Machine-learning estimates, not calculations

| crystal | method | remark | work of separation [J/m²] |
|---|---|---|---|
| P4/mmm TiAl(110) on P41212 TeO2(100) | ML-predicted r2SCAN+rVV10 | this method failed a lab check: work of separation | 3.92 |
| monoclinic Cu2GeSe3(010) on top of cubic Si(100) | ML-predicted r2SCAN+rVV10 | - | 1.69 |
| P63/mmc AlTi4N3(0001) on I4/mcm Ta2Si(112) | ML-predicted r2SCAN+rVV10 | - | 4.75 |
| P4/nmm HfSiS(001) on I41/a ZrGeO4(001) | ML-predicted r2SCAN+rVV10 | this method failed a lab check: work of separation | 1.43 |